Approximate values from a learned model for known or invented materials:

We ran ML-r2SCAN on In and Sn on each other's sites in CaInSn (I4₁md) (charge: 0) and found that its antisite pair formation energy (nearby sites) is 0.1 eV.

When Ru and Sc on each other's sites in RuSc₂Zn₆ (Pbam) (charge: 0) is calculated with ML-r2SCAN, the antisite pair formation energy (nearby sites) is 1.9 eV.

We ran ML-r2SCAN on Ag and Ir on each other's sites in Ag₂IrPd₃ (Cmmm) (charge: 0) and found that its antisite pair formation energy (nearby sites) is -0.1 eV.

We ran ML-r2SCAN on Ge and Y on each other's sites in Ge₁₀Y₁₁ (I4/mmm) (charge: 0) and found that its antisite pair formation energy (nearby sites) is 2.8 eV.

When Y and Rh on each other's sites in GaRhSb₃Y (I4/mmm) (charge: 0) is calculated with ML-r2SCAN, the antisite pair formation energy (nearby sites) is 2.5 eV.

When Al and Y on each other's sites in Al₂ErO₆Y (Pmc2₁) (charge: 0) is calculated with ML-r2SCAN, the antisite pair formation energy (nearby sites) is 4.0 eV.

We ran ML-r2SCAN on P and V on each other's sites in PV (Cmcm) (charge: 0) and found that its antisite pair formation energy (nearby sites) is 6.3 eV.

We ran ML-r2SCAN on Na and S on each other's sites in Ag₃Na₅S₄ (Pccm) (charge: 0) and found that its antisite pair formation energy (nearby sites) is 3.0 eV.

We ran ML-r2SCAN on Cu and Mo on each other's sites in Cu3MoTe4 (P-43m) (charge: 0) and found that its antisite pair formation energy (nearby sites) is 1.9 eV.

We ran ML-r2SCAN on Li and Cd on each other's sites in CdCl₄Li₂ (Pnma) (charge: 0) and found that its antisite pair formation energy (nearby sites) is 0.5 eV.

When Ag and Bi on each other's sites in AgBi₆Sb₉ (C2/m) (charge: 0) is calculated with ML-r2SCAN+rVV10, the antisite pair formation energy (nearby sites) is 0.4 eV.

We ran ML-r2SCAN on Ir and Ni on each other's sites in Co₂In₄IrNi (R3̄m) (charge: 0) and found that its antisite pair formation energy (nearby sites) is 0.0 eV.

When Al and In on each other's sites in In2AlN3 (Cmc21) (charge: 0) is calculated with ML-r2SCAN, the antisite pair formation energy (nearby sites) is 0.6 eV.

When Sb and In on each other's sites in In₃S₆Sb (P2₁/m) (charge: 0) is calculated with ML-r2SCAN+rVV10, the antisite pair formation energy (nearby sites) is 0.6 eV.

We ran ML-r2SCAN on Cr and Ir on each other's sites in CrIr₂ (P6₃/mmc) (charge: 0) and found that its antisite pair formation energy (nearby sites) is 0.4 eV.

We ran ML-r2SCAN on C and Zr on each other's sites in CO₄Zr (I4₁/a) (charge: 0) and found that its antisite pair formation energy (nearby sites) is 7.9 eV.

We ran ML-r2SCAN on Ba and Cu on each other's sites in Ba₄Cu₂O₇ (Cmmm) (charge: 0) and found that its antisite pair formation energy (nearby sites) is 4.5 eV.

When Sb and Yb on each other's sites in O₆Sb₂Yb (P2₁/c) (charge: 0) is calculated with ML-r2SCAN, the antisite pair formation energy (nearby sites) is 1.5 eV.

When Ti and Ni on each other's sites in Bi₄Ni₄Ti₃ (I4̄2m) (charge: 0) is calculated with ML-r2SCAN+rVV10, the antisite pair formation energy (nearby sites) is 2.6 eV.

We ran ML-r2SCAN on Th and Hf on each other's sites in C₄Hf₄Th (I4/m) (charge: 0) and found that its antisite pair formation energy (nearby sites) is 1.8 eV.

When Si and Mg on each other's sites in Al₂Ca₂MgO₁₂Si₃ (P1̄) (charge: 0) is calculated with ML-r2SCAN, the antisite pair formation energy (nearby sites) is 3.8 eV.

When Os and Sc on each other's sites in O₄OsSc (P2₁/c) (charge: 0) is calculated with ML-r2SCAN+U, the antisite pair formation energy (nearby sites) is 1.1 eV.

When Al and N on each other's sites in AlN (P6₃mc) (charge: 0) is calculated with ML-r2SCAN, the antisite pair formation energy (nearby sites) is 14.9 eV.

We ran ML-r2SCAN on Co and Si on each other's sites in Co₄Si₇Zr₄ (I4/mmm) (charge: 0) and found that its antisite pair formation energy (nearby sites) is 1.8 eV.

We ran ML-r2SCAN on Fe and Zn on each other's sites in FeZn₅ (I4/mcm) (charge: 0) and found that its antisite pair formation energy (nearby sites) is 0.1 eV.

When B and Nb on each other's sites in HfNbB2 (Amm2) (charge: 0) is calculated with ML-r2SCAN, the antisite pair formation energy (nearby sites) is 7.9 eV.

We ran ML-r2SCAN+rVV10 on Ga and Te on each other's sites in Ga₃Te₄ (R3̄m) (charge: 0) and found that its antisite pair formation energy (nearby sites) is 1.9 eV.

When Sb and Ag on each other's sites in Ag₉Fe₂O₉Sb (P4bm) (charge: 0) is calculated with ML-r2SCAN, the antisite pair formation energy (nearby sites) is 1.8 eV.

When Co and B on each other's sites in Ta3Co4B7 (Cmcm) (charge: 0) is calculated with ML-r2SCAN, the antisite pair formation energy (nearby sites) is 2.2 eV.

When Zn and Sc on each other's sites in Au₂Sc₃Zn (P4/mmm) (charge: 0) is calculated with ML-r2SCAN, the antisite pair formation energy (nearby sites) is 1.4 eV.

When Sn and Ni on each other's sites in Zr2Zn2NiSn (Pnma) (charge: 0) is calculated with ML-r2SCAN, the antisite pair formation energy (nearby sites) is 1.6 eV.

We ran ML-r2SCAN on Co and Sc on each other's sites in Co₇RuSc₃ (P6₃/mmc) (charge: 0) and found that its antisite pair formation energy (nearby sites) is 1.3 eV.